Estimates for ideal, clean interfaces

Task: estimate the estimated r2SCAN+rVV10 result for a HfRu(100)/PbTe(100) stack (remark: this method failed a lab check: work of separation).
Answer: work of separation 2.49 J m⁻²

Task: estimate the estimated r2SCAN+rVV10 result for C2/c Nb2O5(100) on P42/nmc ZrO2(100).
Answer: work of separation 1.58 J m⁻²

Q: What does estimated r2SCAN+rVV10 give for a LaMg$_2$(100)/DyCl$_3$(001) stack (remark: this method failed a lab check: work of separation)?
A: The work of separation is 1.24 J m⁻².

Task: estimate the estimated r2SCAN+rVV10 result for a ScAl$_3$(110)/MgCu$_2$(110) stack.
Answer: work of separation 3.23 J m⁻²

Q: What does estimated r2SCAN+rVV10 give for a Pb(110)/AlF$_3$(10$\bar{1}$4) stack (remark: this method failed a lab check: work of separation)?
A: The work of separation is 0.33 J m⁻².

Task: estimate the estimated r2SCAN+rVV10 result for a NbIr(100)/SrHfO$_3$(010) stack (remark: this method failed a lab check: work of separation).
Answer: work of separation 2.18 J m⁻²

Task: estimate the estimated r2SCAN+rVV10 result for a SnF$_4$(001)/SnSe(010) [Cmcm] stack.
Answer: work of separation 0.3 J m⁻²

Task: estimate the estimated r2SCAN+rVV10 result for Rh(001) deposited on C(110) (diamond type) (remark: this method failed its lab check).
Answer: work of separation 5.17 J m⁻²

Task: estimate the estimated r2SCAN+rVV10 result for Zn(0001) deposited on Nb-terminated aluminium diboride-structured NbB$_2$(0001) (remark: this method has passed no lab check, and failed one on pairs that react).
Answer: work of separation 3.43 J m⁻²

Task: estimate the estimated r2SCAN+rVV10 result for an YbPd(110)/PdS(110) stack (remark: this method failed a lab check: work of separation).
Answer: work of separation 2.91 J m⁻²

Task: estimate the estimated r2SCAN+rVV10 result for a triclinic HfZrO$_4$(101) [baddeleyite (-101)]/AlInN$_2$(010) [wurtzite (10-10)] stack.
Answer: work of separation 2.18 J m⁻²

Task: estimate the estimated r2SCAN+rVV10 result for La(111) deposited on molybdenum disilicide-structured WSi$_2$(001) (remark: this method has passed no lab check, and failed one on pairs that react).
Answer: work of separation 3.44 J m⁻²

Q: What does estimated r2SCAN+rVV10 give for P6/mmm ThNi2(10-10) on P63/mmc LiO(10-10) (remark: this method failed a lab check: work of separation)?
A: The work of separation is 3.65 J m⁻².

Task: estimate the estimated r2SCAN+rVV10 result for a LaMg$_2$(111)/InS(101) stack (remark: this method failed a lab check: work of separation).
Answer: work of separation 2.31 J m⁻²

Q: What does estimated r2SCAN+rVV10 give for a VP(10$\bar{1}$0)/BeSiN$_2$(010) stack (remark: this method failed a lab check: work of separation)?
A: The work of separation is 1.2 J m⁻².

Task: estimate the estimated r2SCAN+rVV10 result for a LaSn$_3$(111)/PtS(100) stack (remark: this method failed a lab check: work of separation).
Answer: work of separation 2.19 J m⁻²

Q: What does estimated r2SCAN+rVV10 give for a LuPd(111)/AsS$_2$(100) stack (remark: this method failed a lab check: work of separation)?
A: The work of separation is 3.82 J m⁻².

Q: What does estimated r2SCAN+rVV10 give for a ZrC(100)/ZnGeN$_2$(100) stack (remark: this method failed a lab check: work of separation)?
A: The work of separation is 2.06 J m⁻².

Q: What does estimated r2SCAN+rVV10 give for Pnma PbCl2(001) on I4/mmm Sr2TiO4(001)?
A: The work of separation is 0.57 J m⁻².

Task: estimate the estimated r2SCAN+rVV10 result for a VTc(110)/ScNbO$_4$(110) stack (remark: this method failed a lab check: work of separation).
Answer: work of separation 1.94 J m⁻²

Q: What does estimated r2SCAN+rVV10 give for F-43m NiMnSb(111) on P2/c ScNbO4(110) (remark: this method failed a lab check: work of separation)?
A: The work of separation is 1.67 J m⁻².

Q: What does estimated r2SCAN+rVV10 give for Zr(0001) deposited on molybdenum disilicide-structured MoSi$_2$(101) (remark: this method has passed no lab check, and failed one on pairs that react)?
A: The work of separation is 4.16 J m⁻².

Q: What does estimated r2SCAN+rVV10 give for a MgB$_2$(0001)/ScPt(111) stack?
A: The work of separation is 4.08 J m⁻².

Q: What does estimated r2SCAN+rVV10 give for a HfW$_2$(111)/Ti$_2$GaN(0001) stack?
A: The work of separation is 6.15 J m⁻².

Q: What does estimated r2SCAN+rVV10 give for an YH$_2$(110)/ErSb(100) stack?
A: The work of separation is 1.34 J m⁻².

Q: What does estimated r2SCAN+rVV10 give for C2/c Ta6S(10-1) on P2/c InTaO4(110) (remark: this method failed a lab check: work of separation)?
A: The work of separation is 2.32 J m⁻².

Task: estimate the estimated r2SCAN+rVV10 result for a PrMg$_2$(111)/Ti$_2$GaC(0001) stack.
Answer: work of separation 2.75 J m⁻²

Q: What does estimated r2SCAN+rVV10 give for a TiH$_2$(101)/PaIr$_3$(100) stack?
A: The work of separation is 3.49 J m⁻².

Task: estimate the estimated r2SCAN+rVV10 result for P-3m1 BaMg2As2(0001) on Cmc21 K2Se3(110).
Answer: work of separation 0.44 J m⁻²

Task: estimate the estimated r2SCAN+rVV10 result for a PdSb$_2$(110)/TiIr$_3$(110) stack.
Answer: work of separation 3.47 J m⁻²

Task: estimate the estimated r2SCAN+rVV10 result for a TaIr$_3$(111)/GaAsO$_4$(0001) stack (remark: this method failed a lab check: work of separation).
Answer: work of separation 2.16 J m⁻²

Task: estimate the estimated r2SCAN+rVV10 result for a rhombohedral LaAlO$_3$(11$\bar{2}$0)/InTaO$_4$(110) stack.
Answer: work of separation 2.12 J m⁻²